F2 Fr1 Li1 (C2/c), point defect F(i), at the chemical potential limit most favorable to the defect
functional: ML-r2SCAN with HSE06 band edges
remark: further charges may be stable
formation energy at the VBM for charge state -1: 3.81 eV

Ag1 As2 La1 (I4/mmm)
functional: ML-r²SCAN
reflectivity for light of wavelength 450 nm: 43.4 %

Ba2FePO6 (Fm-3m), at 300 K
functional: ML-r2SCAN+U
percentage of lattice thermal conductivity from wave-like tunnelling: 6.4

SrCaZn8AgPd (C2/m)
functional: ML-r²SCAN
product of electrical resistivity ρ and carrier mean free path λ: 14.8 ×10⁻¹⁶ Ω m²